Estimates for ideal, clean interfaces

[ML-predicted r²SCAN+rVV10] Ca(110)/TiRu(111) stack: work of separation = 2.71 J/m²
[ML-predicted r²SCAN+rVV10] β-Co(111)/LaNi2(111) stack: work of separation = 2.96 J/m²